Machine-learning estimates, not calculations

| Crystal | Functional | Work of separation [J/m²] |
|---|---|---|
| ZrTe(10-11) on top of YNi2(100) | surrogate r²SCAN+rVV10 | 2.81 |